Task: estimate the ML-r²SCAN with hybrid band edges result for amorphous Tm0.5Zr0.5O1.5N0.17 on GaP (remark: a learned potential made the glass; this method failed a lab check; 4f levels left out).
Answer: ΔEc (Tm0.5Zr0.5O1.5N0.17 relative to GaP) 1.07 eV

Task: estimate the ML-r²SCAN with hybrid band edges result for Si covered by a-Sr0.6Hf0.4O1.4 (remark: a learned potential made the glass; this method failed a lab check).
Answer: ΔEc (Sr0.6Hf0.4O1.4 relative to Si) 1.35 eV

Task: estimate the ML-r²SCAN with hybrid band edges result for GaN covered by a-Al0.9Mg0.1O1.05N0.26 (remark: a learned potential made the glass; this method failed a lab check).
Answer: ΔEc (Al0.9Mg0.1O1.05N0.26 relative to GaN) 2.02 eV

Q: What does ML-r²SCAN with hybrid band edges give for GaAs covered by a-La0.5In0.5O1.09N0.27 (remark: a learned potential made the glass; this method failed a lab check)?
A: The ΔEc (La0.5In0.5O1.09N0.27 relative to GaAs) is 0.11 eV.

Q: What does ML-r²SCAN with hybrid band edges, after melting in r²SCAN give for Si covered by a-Nd0.6Sc0.4O1.29N0.14 (remark: this method failed a lab check; 4f levels left out)?
A: The ΔEc (Nd0.6Sc0.4O1.29N0.14 relative to Si) is 1.51 eV.

Q: What does ML-r²SCAN with hybrid band edges give for Ge7Sn covered by a-Zr0.8Ga0.2O1.9 (remark: a learned potential made the glass; this method failed a lab check)?
A: The ΔEc (Zr0.8Ga0.2O1.9 relative to Ge7Sn) is 2.53 eV.

Q: What does ML-r²SCAN with hybrid band edges give for GaN covered by a-Y0.9Mg0.1O1.45 (remark: a learned potential made the glass; this method failed a lab check)?
A: The ΔEc (Y0.9Mg0.1O1.45 relative to GaN) is 1.35 eV.

Task: estimate the ML-r²SCAN with hybrid band edges result for 4H-SiC covered by a-Si0.9As0.1O2.05 (remark: a learned potential made the glass; this method failed a lab check).
Answer: ΔEc (Si0.9As0.1O2.05 relative to 4H-SiC) 2.74 eV

Task: estimate the ML-r²SCAN with hybrid band edges result for SiGe covered by a-B0.9Ga0.1O1.5 (remark: a learned potential made the glass; this method failed a lab check).
Answer: ΔEc (B0.9Ga0.1O1.5 relative to SiGe) 3.62 eV

Q: What does ML-r²SCAN with hybrid band edges, after melting in r²SCAN give for monolayer WSe2 covered by a-Hf0.8Zr0.2O2 (remark: this method failed a lab check)?
A: The ΔEc (Hf0.8Zr0.2O2 relative to WSe2) is 1.42 eV.

Task: estimate the ML-r²SCAN with hybrid band edges result for monolayer WSe2 covered by a-Pr0.9La0.1O1.5 (remark: a learned potential made the glass; this method failed a lab check; 4f levels left out).
Answer: ΔEc (Pr0.9La0.1O1.5 relative to WSe2) 2.88 eV

Task: estimate the ML-r²SCAN with hybrid band edges result for InAlAs2 covered by a-Al0.8Si0.2O1.6 (remark: a learned potential made the glass; this method failed a lab check).
Answer: ΔEc (Al0.8Si0.2O1.6 relative to InAlAs2) 2.20 eV

Task: estimate the ML-r²SCAN with hybrid band edges result for GaN covered by a-P0.5Si0.5O1.64N0.41 (remark: a learned potential made the glass; this method failed a lab check).
Answer: ΔEc (P0.5Si0.5O1.64N0.41 relative to GaN) 4.09 eV

Task: estimate the ML-r²SCAN with hybrid band edges result for monolayer MoTe2 covered by a-Sc0.6Si0.4O1.7 (remark: a learned potential made the glass; this method failed a lab check).
Answer: ΔEc (Sc0.6Si0.4O1.7 relative to MoTe2) 2.07 eV

Task: estimate the ML-r²SCAN with hybrid band edges result for amorphous La0.8Zr0.2O1.6 on monolayer WS2 (remark: a learned potential made the glass; this method failed a lab check).
Answer: ΔEc (La0.8Zr0.2O1.6 relative to WS2) 3.35 eV

Task: estimate the ML-r²SCAN with hybrid band edges result for GaN covered by a-Al0.6Zr0.4O1.03N0.44 (remark: a learned potential made the glass; this method failed a lab check).
Answer: ΔEc (Al0.6Zr0.4O1.03N0.44 relative to GaN) 1.33 eV